{"compound": "Hf12 Mg1 Mo4 Ni7", "space_group": "P4/nmm", "method": "ML-DFT (r2SCAN)", "worst-axis resistivity scaling figure of merit ρ_0 × λ [×10⁻¹⁶ Ω m²]": 40.7}
{"compound": "Zn5 Zr2", "space_group": "R-3m", "method": "ML-DFT (r2SCAN)", "free-carrier plasma energy without interband screening [eV]": 3.26}